{"formula": "Cu6Sn5(100) [C2/c] on AlInN2(010) [Pmc21] [wurtzite (10-10)], coincidence cell 4", "xc": "ML-r2SCAN+rVV10 with HSE06 band edges", "remark": "this method failed a lab check", "electron barrier [eV]": 0.72}
{"formula": "Mg(0001) [P63/mmc] on HfZrO4(001) [P-1] [baddeleyite (001)]", "xc": "ML-r2SCAN+rVV10 with HSE06 band edges", "remark": "this method failed a lab check", "electron barrier [eV]": 0.73}
{"formula": "C2/m TaAs2(100) on Pm-3m Ca3SnO(110)", "xc": "ML-r2SCAN+rVV10 with HSE06 band edges", "remark": "this method failed a lab check", "electron barrier [eV]": 0.61}
{"formula": "P-3m1 Ta2C(01-11) on P-3m1 Ba5Nb4O15(0001)", "xc": "ML-r2SCAN+rVV10 with HSE06 band edges", "remark": "this method failed a lab check", "electron barrier [eV]": 0.26}
{"formula": "SrGa4(112) [I4/mmm] on CdS(110) [F-43m]", "xc": "ML-r2SCAN+rVV10 with HSE06 band edges", "remark": "this method failed a lab check", "electron barrier [eV]": 0.15}
{"formula": "P6/mmm SrAg5(0001) on Fm-3m Li2S(111)", "xc": "ML-r2SCAN+rVV10 with HSE06 band edges", "remark": "this method failed a lab check", "electron barrier [eV]": 1.69}
{"formula": "Ti2N(111) [P42/mnm] on CuInS2(110) [I-42d]", "xc": "ML-r2SCAN+rVV10 with HSE06 band edges", "remark": "this method failed a lab check", "electron barrier [eV]": 0.03}
{"formula": "NbAs(101) [I41md] on CaSO4(010) [Cmcm]", "xc": "ML-r2SCAN+rVV10 with HSE06 band edges", "remark": "this method failed a lab check", "electron barrier [eV]": 3.28}
{"formula": "SrSn(010) [Cmcm] on GaN(11-20) [P63mc]", "xc": "ML-r2SCAN+rVV10 with HSE06 band edges", "remark": "this method failed a lab check", "electron barrier [eV]": 0.77}
{"formula": "IrGe4(0001) [P3121] on BeTe(110) [F-43m]", "xc": "ML-r2SCAN+rVV10 with HSE06 band edges", "remark": "this method failed a lab check", "electron barrier [eV]": 1.52}
{"formula": "PtSe2(0001) [P-3m1] on ZrSe3(001) [P21/m]", "xc": "ML-r2SCAN+rVV10 with HSE06 band edges", "remark": "this method failed a lab check", "electron barrier [eV]": 0.30}
{"formula": "Nb6C5(021) [C2/m] on MgO(100) [Fm-3m]", "xc": "ML-r2SCAN+rVV10 with HSE06 band edges", "remark": "this method failed a lab check", "electron barrier [eV]": 2.73}